Surrogate-model predictions

film of Lu(0001) on Mo(110) by ML-predicted r²SCAN+rVV10 => work of separation W_sep 3.76 J m⁻²
P-6m2 WN(0001) on I41md NbP(001) by ML-predicted r²SCAN+rVV10 => work of separation W_sep 5.68 J m⁻²
film of TiAl(001) on Mg₂PN₃(100) by ML-predicted r²SCAN+rVV10 (remark: this method failed a lab check: work of separation) => work of separation W_sep 2.04 J m⁻²
film of rhombohedral LaAlO₃(101̄4) on CuCl(110) by ML-predicted r²SCAN+rVV10 => work of separation W_sep 0.79 J m⁻²
film of NaCl(100) on ScPdSb(100) by ML-predicted r²SCAN+rVV10 => work of separation W_sep 0.41 J m⁻²
film of TbHg(111) on Ge(111) by ML-predicted r²SCAN+rVV10 (remark: this method failed a lab check: work of separation) => work of separation W_sep 2.3 J m⁻²
film of V₂AlC(0001) on CaAgAs(101̄0) by ML-predicted r²SCAN+rVV10 (remark: this method failed a lab check: work of separation) => work of separation W_sep 3.19 J m⁻²
film of Rh(110) on TaNi₂(110) by ML-predicted r²SCAN+rVV10 => work of separation W_sep 5.13 J m⁻²
Ni(001)/HfN(001) interface by ML-predicted r²SCAN+rVV10 (remark: this method has passed no lab check, and failed one on pairs that react) => work of separation W_sep 3.75 J m⁻²
film of NbIr(101) on Ni₃Ge(111) by ML-predicted r²SCAN+rVV10 => work of separation W_sep 4.3 J m⁻²
film of MoP(101̄1) on Rh₂S₃(010) by ML-predicted r²SCAN+rVV10 (remark: this method failed a lab check: work of separation) => work of separation W_sep 2.3 J m⁻²
film of TbZn(100) on NbGe₂(101̄0) by ML-predicted r²SCAN+rVV10 => work of separation W_sep 3.22 J m⁻²
Sr(001)/RhSi(001) interface by ML-predicted r²SCAN+rVV10 (remark: this method has passed no lab check, and failed one on pairs that react) => work of separation W_sep 2.06 J m⁻²
Pmc21 ScAlN2(010) [wurtzite (10-10)] on P-3m1 HfSe2(0001) by ML-predicted r²SCAN+rVV10 => work of separation W_sep 0.78 J m⁻²
I-42d CdSnAs2(100) on I4/mmm Ba3In2O6(001) by ML-predicted r²SCAN+rVV10 => work of separation W_sep 0.53 J m⁻²
Li(110)/YSi(111) interface by ML-predicted r²SCAN+rVV10 (remark: this method has passed no lab check, and failed one on pairs that react) => work of separation W_sep 1.37 J m⁻²